A fitted model's guesses (not calculations):

| Compound | Method | Remark | Work of separation [J/m²] |
|---|---|---|---|
| KMnF3(100) with a Fe3O4(100) overlayer | ML-r²SCAN+rVV10 | this method failed a lab check | 1.46 |
| CaF2(111) with a NbSb2(20-1) overlayer, lattice match 2 | ML-r²SCAN+rVV10 | this method failed a lab check | 0.32 |
| La3TaO7(110) with a Sr(10-10) overlayer | ML-r²SCAN+rVV10 | this method failed a lab check | 1.11 |
| TiSi2(010) [Fddd] with a TiN(100) overlayer, lattice match 4 | ML-r²SCAN+rVV10 | this method failed a lab check | 1.55 |
| SnO2(100) with an Ir2Si(100) overlayer | ML-r²SCAN+rVV10 | this method failed a lab check | 2.05 |
| Cmcm TlI(001) on P63mc GaN(0001)A | ML-r²SCAN+rVV10 | this method failed a lab check | 1.15 |
| Cmcm TlI(001) on Fm-3m PbSe(110), fit 2 | ML-r²SCAN+rVV10 | this method failed a lab check | 0.45 |
| Ca2Pt3O8(0001) with an YPt2(111) overlayer | ML-r²SCAN+rVV10 | this method failed a lab check | 4.99 |
| AgAlSe2(101) with a Cu6Sn5(001) overlayer | ML-r²SCAN+rVV10 | this method failed a lab check | 0.98 |
| Bi2OS2(001) with a MgAl2Se4(0001) overlayer | ML-r²SCAN+rVV10 | this method failed a lab check | 0.29 |
| Mg2NF(001) with a SrF2(110) overlayer, lattice match 3 | ML-r²SCAN+rVV10 | this method failed a lab check | 0.75 |
| TiN(100) with an Al(111) overlayer | ML-r²SCAN+rVV10 | this method failed a lab check | 1.27 |
| I4/mmm Rb2CaH4(001) on P63/mmc Hf3Al3C5(0001), fit 2 | ML-r²SCAN+rVV10 | this method failed a lab check | 1.05 |
| FeSi(100) with a SiSe2(010) overlayer, lattice match 2 | ML-r²SCAN+rVV10 | this method failed a lab check | 0.90 |
| WSe2(0001) with a Mg3BN3(10-10) overlayer, lattice match 2 | ML-r²SCAN+rVV10 | this method failed a lab check | 0.41 |
| SrMg2N2(10-11) with an Ag(110) overlayer | ML-r²SCAN+rVV10 | this method failed a lab check | 1.07 |
| I41/a CaZnF4(112) on I-42d CdSnAs2(110) | ML-r²SCAN+rVV10 | this method failed a lab check | 0.74 |
| Sr2TiO4(001) with a WP2(010) overlayer | ML-r²SCAN+rVV10 | this method failed a lab check | 0.49 |
| P63/mmc Zn(0001) on Fm-3m Ni(100) | ML-r²SCAN+rVV10 | this method failed a lab check | 3.46 |
| Fd-3m PrPt2(110) on I4/mmm La2O2Te(102) | ML-r²SCAN+rVV10 | this method failed a lab check | 1.35 |
| CaB2O4(101) with a NiB(010) overlayer | ML-r²SCAN+rVV10 | this method failed a lab check | 0.66 |
| Fm-3m NdTe(100) on P42/nmc HfO2(101) | ML-r²SCAN+rVV10 | this method failed a lab check | 0.81 |
| Ag(110) with a Cr5B3(101) overlayer | ML-r²SCAN+rVV10 | this method failed a lab check | 2.82 |
| InP(100) with a TmOI(001) overlayer | ML-r²SCAN+rVV10 | this method failed a lab check | 0.29 |
| P63/mmc MoSe2(0001) on P-4m2 Si3Ge(112) [diamond structure (110)] | ML-r²SCAN+rVV10 | this method failed a lab check | 0.35 |
| KLaTe2(10-14) with a CaO2(001) overlayer | ML-r²SCAN+rVV10 | this method failed a lab check | 0.61 |
| MgI2(0001) with a V2B3(010) overlayer | ML-r²SCAN+rVV10 | this method failed a lab check | 0.55 |
| Cmcm LaRh(010) on Pmc21 ScAlN2(010) [wurtzite (10-10)] | ML-r²SCAN+rVV10 | this method failed a lab check | 1.71 |
| CuAlS2(101) with a TiIr3(100) overlayer | ML-r²SCAN+rVV10 | this method failed a lab check | 2.35 |
| Ir(111) with a ZnF2(100) overlayer | ML-r²SCAN+rVV10 | this method failed a lab check | 1.10 |
| SiS2(010) with a rhombohedral GeTe(11-20) overlayer | ML-r²SCAN+rVV10 | this method failed a lab check | 0.20 |
| CdSnAs2(100) with a Na2PtO2(001) overlayer | ML-r²SCAN+rVV10 | this method failed a lab check | 0.53 |